These calculated values have been blurred a little, so none is exact.

The approximate DFT (r2SCAN) functional places the segregation energy (from the interior of GaAs) for H as an interstitial at the interface of GaAs on Ge(001) (0.78×10¹⁴ per cm²) (remark: another sort of site lies lower) at about -0.53 eV.
Note that the approximate DFT (r2SCAN) segregation energy at the deepest site for Cu alloyed with Ru (T = 600 K) is -0.33 eV.
The entry for Zn<sub>i</sub> diffusion in C (Fd-3m, diamond-cubic, 2+ charge state) records the approximate DFT (r2SCAN) migration barrier (in all three dimensions) as 1.1 eV.
With exchange and correlation described by approximate hybrid DFT (HSE06), the segregation energy (from the interior of In0.25Ga0.75As) for the Fe-on-Ga or Fe-on-In substitutional defect at the interface of In<sub>0.25</sub>Ga<sub>0.75</sub>As on (001) GaAs (1.56×10¹⁴/cm²) is about -0.06 eV.
Within approximate DFT (r2SCAN), the binding energy (positive if they attract) (Mg_Si(-2) + v_O(0) → Mg_Si–v_O(-2)) for a pair made of Mg at the Si position and a vacant O site in alpha-quartz SiO<sub>2</sub> comes to about 0.4 eV.
Method: approximate hybrid DFT (HSE06); property: binding energy (positive if they attract) (between neutral defects); structure: a pair made of a native C interstitial and the H interstitial in C (Fd-3m); value: 4.4 eV.
For the interface of AlN on GaN(0001), the conduction band offset (AlN less GaN) at the approximate hybrid DFT (HSE06) level of theory is 1.41 eV.
We report the approximate DFT (r2SCAN) migration barrier (within the (0 0 1) plane) for Hf migration by the vacancy mechanism in GaN (P63mc, wurtzite, on Ga's site, paired with a vacancy of Ga, charge -2) as 2.36 eV.
For a pair made of As at the N position and Mg at the Ga position in wurtzite GaN (remark: As_N–Mg_Ga can rearrange into a lower defect), approximate hybrid DFT (HSE06) gives the binding energy (positive if they attract) (between neutral defects) as 0.28 eV.
